Predictions of a model fitted to DFT for materials that may not exist:

formula & symmetry & functional & result \\
\hline
ordered Sr$_{0.5}$Ba$_{0.5}$SO$_4$ & R$\bar{3}$ & ML-r²SCAN & stiffness coefficient c$_{33}$ 81 GPa \\
Au5Al3 & Cmmm & ML-r²SCAN & R at the reflectance dip 65.7 % \\